Estimates, from a fitted model

Columns: ML-estimated volume per atom [Å³]; ML-estimated enthalpy of formation [eV/atom]; ML-estimated shear modulus [GPa]; ML-estimated compression modulus [gigapascals]; ML-estimated characteristic Debye temperature [K]
CsCe5C2F10: 17.14 -3.47 30 64 281
V7H3BrOF2: 10.91 -1.12 59 115 437
FeSb4S7: 22.6 -0.34 20 35.0 236
SbCl2F6: 18.71 -1.61 5.9 10.0 162
CsC8O6Br3: 17.72 -0.51 5.8 10.4 177
Gd2LuVO7: 13.09 -3.47 67 135 392
Na0.99K0.01P: 21.9 -0.44 16 29.5 330
Bi1.146GdPt0.72Sn0.764: 25.8 -0.84 31 80 180
NbBi5O10: 15.29 -1.58 38 73 257
CoMoH2SO7: 11.33 -1.47 22 42.8 352
ZnWN2: 10.14 -0.47 130 266 467
Li3CoPCO7: 10.10 -2.19 37 67 535
HfFeNi3Ag4Sn6: 18.09 -0.18 40 104 232
Na2CrPdF7: 13.10 -2.62 22 51 336
TiTlAsO5 (Pna21): 14.70 -2.06 39 69 352
MnSiAg2: 15.74 -0.01 34 96 246
H4OsO6F2: 11.25 -0.95 10 16.2 241
BiSI0.72F0.28: 27.6 -0.61 14 27.3 144
NaCo2P3O10: 11.46 -2.26 44 74 523
potassium hexabromoniobate(IV): 32.0 -1.55 6.0 13.2 129
FeSb1.96As0.04: 20.3 -0.07 72 87 345
Na4InCO5: 13.07 -1.83 25 53 383
AgH2Ge0.06Si5.94Cl3S: 20.7 -0.42 12 21.8 244
technetium tetrafluoride (P42/m): 13.11 -2.29 19 28.8 290
C2FeH7O5PS: 9.80 -0.99 15 31.8 367
Be2FeH6: 5.96 -0.11 63 82 770
Rb2WSO6: 17.26 -2.03 14 25.9 219
RbH8In3NCl2: 17.19 -0.42 7.7 13.9 181
RbHg5Cl11: 28.1 -0.95 6.8 16.6 119
Ho4Se2S3O7: 16.02 -2.63 40 88 307
K2Ge2Te5: 35.0 -0.51 7.7 15.0 136
LiPO2: 12.29 -2.33 21 36.3 422